At the ML-r²SCAN with HSE06 band edges level, CoSi2 on top of β-Ga2O3 (-201) (remark: this method failed a lab check) shows an electron injection barrier of -0.11 eV. According to ML-r²SCAN with HSE06 band edges, HfGa2 on Si(001) (remark: this method failed a lab check) has an electron injection barrier of 0.26 eV. According to ML-r²SCAN with HSE06 band edges, La3In on top of diamond (110) (remark: this method failed a lab check) has an electron injection barrier of 4.16 eV. According to ML-r²SCAN with HSE06 band edges, HfIr3 on top of N-terminated diamond (001) (remark: this method failed a lab check) has an electron injection barrier of 3.32 eV. At the ML-r²SCAN with HSE06 band edges level, HfC on c-BN(110) (remark: this method failed a lab check) shows an electron injection barrier of 3.17 eV. At the ML-r²SCAN with HSE06 band edges level, LaPd5 on top of β-Ga2O3 (-201) (remark: this method failed a lab check) shows an electron injection barrier of 0.26 eV. According to ML-r²SCAN with HSE06 band edges, PdSi on top of H-terminated diamond (001) (remark: this method failed a lab check) has an electron injection barrier of 4.85 eV. At the ML-r²SCAN with HSE06 band edges level, CaAg on top of AlP (001) (remark: this method failed a lab check) shows an electron injection barrier of 0.26 eV. According to ML-r²SCAN with HSE06 band edges, ScSb on Si(111), with segregated Ba (remark: this method failed a lab check) has an electron injection barrier of 0.40 eV. According to ML-r²SCAN with HSE06 band edges, Ti2AlN on top of SiGe (001) (remark: this method failed a lab check) has an electron injection barrier of 0.56 eV. At the ML-r²SCAN with HSE06 band edges level, TiS on top of 4H-SiC (0001) (remark: this method failed a lab check) shows an electron injection barrier of 0.63 eV. According to ML-r²SCAN with HSE06 band edges, CuGa2 on top of Si (110), with segregated Ag (remark: this method failed a lab check) has an electron injection barrier of 0.66 eV. According to ML-r²SCAN with HSE06 band edges, GdSi2 on AlAs(001) (remark: this method failed a lab check; 4f levels left out) has an electron injection barrier of 0.84 eV. According to ML-r²SCAN with HSE06 band edges, Nb3Ge on AlGaSb2(001) (remark: this method failed a lab check) has an electron injection barrier of 0.55 eV. At the ML-r²SCAN with HSE06 band edges level, ZrZn on SiGe(110) (remark: this method failed a lab check) shows an electron injection barrier of 0.53 eV. At the ML-r²SCAN with HSE06 band edges level, TiAl on top of Ge (001) (remark: this method failed a lab check) shows an electron injection barrier of 0.43 eV. According to ML-r²SCAN with HSE06 band edges, FeSn on AlSb(001) (remark: this method failed a lab check) has an electron injection barrier of 0.91 eV. At the ML-r²SCAN with HSE06 band edges level, Hf5Sn3 on top of GaN (0001) (remark: this method failed a lab check) shows an electron injection barrier of 0.36 eV. At the ML-r²SCAN with HSE06 band edges level, Rh2Ge on top of Si (111) (remark: this method failed a lab check) shows an electron injection barrier of 0.64 eV. According to ML-r²SCAN with HSE06 band edges, PtGe2 on top of 3C-SiC (110) (remark: this method failed a lab check) has an electron injection barrier of 0.65 eV. At the ML-r²SCAN with HSE06 band edges level, MgCu2 on top of Si (111) (remark: this method failed a lab check) shows an electron injection barrier of 0.51 eV. According to ML-r²SCAN with HSE06 band edges, Pd2B on top of CdS (000-1) (remark: this method failed a lab check) has an electron injection barrier of 0.43 eV. At the ML-r²SCAN with HSE06 band edges level, TiNi2Ga on β-Ga2O3(001) (remark: this method failed a lab check) shows an electron injection barrier of 0.12 eV. According to ML-r²SCAN with HSE06 band edges, YIr2 on top of GaN (0001) (remark: this method failed a lab check) has an electron injection barrier of 1.16 eV. At the ML-r²SCAN with HSE06 band edges level, YCu2 on top of CdSe (0001) (remark: this method failed a lab check) shows an electron injection barrier of -0.54 eV. At the ML-r²SCAN with HSE06 band edges level, Ni3B on top of 6H-SiC (000-1) (remark: this method failed a lab check) shows an electron injection barrier of 1.07 eV. According to ML-r²SCAN with HSE06 band edges, HfNi2Si2 on top of diamond (001) (remark: this method failed a lab check) has an electron injection barrier of 4.32 eV. According to ML-r²SCAN with HSE06 band edges, Sc5Si3 on top of Si (110), with segregated Pt (remark: this method failed a lab check) has an electron injection barrier of 0.37 eV. According to ML-r²SCAN with HSE06 band edges, YTe on top of c-BN (110) (remark: this method failed a lab check) has an electron injection barrier of 2.06 eV. At the ML-r²SCAN with HSE06 band edges level, Ga on diamond(001) (remark: this method failed a lab check) shows an electron injection barrier of 4.68 eV. At the ML-r²SCAN with HSE06 band edges level, PdCu3 on top of Ge (111) (remark: this method failed a lab check) shows an electron injection barrier of 0.64 eV. According to ML-r²SCAN with HSE06 band edges, Pt3Sn on Si(110) (remark: this method failed a lab check) has an electron injection barrier of 0.66 eV.